Wherever a method is named below, the value is a machine-learned estimate of what it would give, not a calculation or measurement. Some random noise has been added.

At the ML-predicted HSE06 level, the binding energy (cost of moving the two defects far apart, all species neutral) for a pair of adjacent defects in 1L-WSe2 comprising the As_Se substitutional defect and fluorine occupying one Se site is 1.67 eV.
Our ML-predicted HSE06 estimate of the pair binding energy (neutral charge states, negative if unbound) for bismuth on the S sublattice and one sulfur atom adsorbed on the sheet on neighbouring sites in 1L-WS2 is 0.4 eV.
For Te on O's site next to interstitial Na in ceria (CeO2) (Fm-3m), we find the ML-predicted HSE06 binding energy (positive if they attract) (between neutral defects) to be -0.32 eV.
In the ML-predicted HSE06 description of a vacancy–Au defect pair (Va$_{Zn}$–Au$_{Ga}$) in monoclinic InGaZnO$_{4}$ (P2/m, atomically ordered alloy), the binding energy (positive if they attract) (between neutral defects) is 0.8 eV.
For a Cl–Zr defect pair (Clᵢ–Zrᵢ) in 2H-WSe₂, the binding energy E_b for neutral pair from neutral constituents (positive if bound) expected from ML-predicted HSE06 is about 2.0 eV.
When the Ru–O complex (Ru_Ca–O_F) in fluorite CaF2 is treated with ML-predicted HSE06, the association energy for neutral pair from neutral constituents (positive means attraction) is 6.3 eV.
The pairing energy (positive if bound) for neutral defects for the Bi–Se complex (Bi_{O}–Se_{O}) in bixbyite In2O3 (Ia-3), according to ML-predicted HSE06, is about 0.38 eV.
In this work, the pairing energy (neutral defects, positive if bound) for the complex formed by a substitutional Te impurity at the S site and a Na interstitial in tungstenite (WS2) (P63/mmc, hexagonal) at the ML-predicted HSE06 level is 0.2 eV.
Modelling Ru on Zn's site next to interstitial C in wurtzite ZnO (P63mc) with ML-predicted HSE06, one finds that the binding energy (positive if they attract) (between neutral defects) is 3.47 eV.
